Values estimated by a neural network for possibly hypothetical materials (not first-principles results).

ML-DFT (r2SCAN) run on Ag3C (space group P6322) finished: visible light transmittance of a 10 nm film = 35.4 %
ML-DFT (r2SCAN) run on Hf3Ir4In8 (space group Pm-3m, cubic) finished: visible light transmittance of a 10 nm film = 23.9 %
ML-DFT (r2SCAN) run on Ba2Zn6Au3 (space group P-62m, hexagonal) finished: visible light transmittance of a 10 nm film = 28.1 %
ML-DFT (r2SCAN) run on Fe3Co2C5 (space group C2/m) finished: visible light transmittance of a 10 nm film = 22.5 %
ML-DFT (r2SCAN) run on CaY2ZnPt12 (space group Cmmm) finished: visible light transmittance of a 10 nm film = 19.1 %
ML-DFT (r2SCAN) run on La3MnV2Sn6Ru7 (space group Fm-3m, cubic) finished: visible light transmittance of a 10 nm film = 21.3 %
ML-DFT (r2SCAN) run on BaAg3In (space group I4mm, tetragonal) finished: visible light transmittance of a 10 nm film = 35.0 %
ML-DFT (r2SCAN) run on Al3Rh2IrIn3 (space group P-62m, hexagonal) finished: visible light transmittance of a 10 nm film = 33.2 %